Estimates, from a fitted model

For each compound: ML-estimated Debye temperature θ_D [K]; ML-estimated total thermal conductivity [W/(m K)]; ML-estimated volume per atom [Å³]
Hf3Ir = 182 4.32 19.9
MnAl0.96Sc0.04Pd2 = 276 33.3 14.7
Pr0.98Sb0.7695Bi0.0405Se1.21 = 231 7.4 27
SnPtC = 254 17.0 16.3
Sr2CuTe0.06W0.94O6 = 362 2.51 12.4
SrPdGa3 = 272 26.9 20
La0.95Gd0.05H2 = 332 21.1 15.0
SrCoSi3 = 439 21.0 17.1
LaCo4.8Ni0.2 = 300 14.7 14.9
Cd4Hg4Te3S5 = 160 0.79 28
AlHoRu2 (Fm-3m) = 318 36.7 16.4
Cr0.02Pt0.98 = 239 49.9 15.1
GaCu2Pd = 309 79 13.1
Lu2Tc3Ge5 = 307 4.67 17.0
MgPd0.3125Pt0.9375Ge (F-43m) = 267 29.8 17.0
Hf0.92Zr0.08As1.4Se0.5 = 318 3.46 19.3
NiTe1.5Al0.5 = 212 15.0 22
Mn2Sb0.96Ge0.04 = 234 4.18 17.8
ZrP1.8S0.2 = 490 6.5 17.1
Fe2In10La (Cmcm) = 208 9.5 23
Fe0.9Co0.1B = 710 15.4 8.2
AlN0.25As0.75 = 431 9.4 18.8
TaRhSi2 = 386 11.8 14.3
Te3SiSn = 149 1.27 31
Ta2V3.35Si0.65 = 376 11.1 14.9
NbAlCu2 = 324 28.7 14.1
Ba2CuTe0.1Mo0.9O6 = 356 1.99 13.4
NdCuGe (P6/mmm) = 301 10.0 21
BaPdP3 = 297 9.9 21
Al2GeO5 = 723 8.5 10.7
Ce0.05Ti4.95MnSn2 = 318 4.13 17.7
Zr3.46Sn0.54 = 260 9.6 23